Approximate values: calculated results with some random noise added.

Turning to the complex formed by Ti replacing Si and a Si vacancy defect in 4H-SiC (P6_3mc) (remark: Ti_Si–v_Si(0) can rearrange into a lower defect; Ti_Si–v_Si can rearrange into a lower defect; v_Si can rearrange into a lower defect), the approximate HSE06 hybrid DFT association energy (energy cost of separating the pair) for neutral pair from neutral constituents amounts to 0.4 eV.
Applied to the complex formed by Ga replacing Al and Ti replacing Al in aluminum nitride AlN, approximate r2SCAN meta-GGA gives the ε(+1/0) − Ev as about 3.47 eV.
Density functional theory with approximate r2SCAN+rVV10 with HSE06 band edges puts the VBM of PtAs2 relative to Ca3PN for the cubic PtAs2(110)/cubic Ca3PN(110) heterojunction at about -0.36 eV.
Evaluating the association energy (energy cost of separating the pair) for neutral pair from neutral constituents for the complex formed by F replacing O and Nb replacing Ti in antiferrodistortive SrTiO3 (remark: sensitive to the host's soft mode; the perfect host can distort, which the reference lacks) with approximate HSE06 hybrid DFT gives -0.30 eV.
